Surrogate-model predictions

formula	method	remark	W_sep [J/m2]
film of Rh2P (100) (Fm-3m) on RuSb2 (010) (Pnnm)	estimated r2SCAN+rVV10	this method failed a lab check: work of separation	3
P63/mmc Ru(10-11) on Pm-3m CoAl(110)	estimated r2SCAN+rVV10	-	4.8
film of AlTi4N3 (0001) (P6_3/mmc) on Al4C3 (0001) (R-3m)	estimated r2SCAN+rVV10	this method failed a lab check: work of separation	2.5
film of Ba2TiO4 (001) (P2_1/c) on Sm2O2Se (01-11) (P-3m1)	estimated r2SCAN+rVV10	-	0.8